ML estimates for possibly hypothetical materials (not simulated directly):

Within ML-r²SCAN shifted to the HSE06 gap, tetragonal Nb₂₀WO₅₃ (space group P4/m) is found to have an optical anisotropy Δn (589 nm) of 0.03.

Within ML-r²SCAN+rVV10 shifted to the HSE06 gap, orthorhombic C₆H₁₄Ge₃N₂O₆ (space group P2₁2₁2) is found to have an optical anisotropy Δn (589 nm) of 0.021.

hexagonal RbSc₂InSe₄ (space group P6̄m2) was studied in ML-r²SCAN+rVV10 shifted to the HSE06 gap, where its optical anisotropy Δn (589 nm) equals 0.3.

monoclinic Ba₅Si₂N₆ (space group C2/c) was studied in ML-r²SCAN shifted to the HSE06 gap, where its optical anisotropy Δn (589 nm) equals 0.12.

trigonal KRb₄Zr₃Sc₃F₂₀ (space group P3̄1c) was studied in ML-r²SCAN shifted to the HSE06 gap, where its optical anisotropy Δn (589 nm) equals 0.5.

rhombohedral Rb₄CeY₃S₈ (space group R3̄m) was studied in ML-r²SCAN+rVV10 shifted to the HSE06 gap, where its optical anisotropy Δn (589 nm) equals 0.08.

triclinic Te₁₀H₉BrO₆Zn (space group P1̄) was studied in ML-r²SCAN+rVV10 shifted to the HSE06 gap, where its optical anisotropy Δn (589 nm) equals 0.8.

Within ML-r²SCAN shifted to the HSE06 gap, CeTh4O10 (space group R-3m) is found to have an optical anisotropy Δn (589 nm) of 0.006.

triclinic C₁₆H₂₄Mn₂Ca₂O₁₀ (space group P1̄) was studied in ML-r²SCAN+rVV10 shifted to the HSE06 gap, where its optical anisotropy Δn (589 nm) equals 0.08.

Within ML-r²SCAN shifted to the HSE06 gap, monoclinic Gd(SeH)₂Cl (space group P2₁/m) is found to have an optical anisotropy Δn (589 nm) of 0.12.

Within ML-r²SCAN shifted to the HSE06 gap, monoclinic RbCdPS₄ (space group P2₁/m) is found to have an optical anisotropy Δn (589 nm) of 0.09.

Within ML-r²SCAN shifted to the HSE06 gap, tetragonal Na₃Ca₂TaO₆ (space group P4₂/nbc) is found to have an optical anisotropy Δn (589 nm) of 0.03.

orthorhombic La₂SO₆ (space group Pmn2₁) was studied in ML-r²SCAN shifted to the HSE06 gap, where its optical anisotropy Δn (589 nm) equals 0.022.

Within ML-r²SCAN shifted to the HSE06 gap, rhombohedral Cs₂LiRh₃F₁₂ (space group R3̄m) is found to have an optical anisotropy Δn (589 nm) of 0.10.

Within ML-r²SCAN shifted to the HSE06 gap, monoclinic KLaScNbO₆ (space group C2/m) is found to have an optical anisotropy Δn (589 nm) of 0.04.

C6H20I4N2O2Ba (space group P21/c) was studied in ML-r²SCAN+rVV10 shifted to the HSE06 gap, where its optical anisotropy Δn (589 nm) equals 0.13.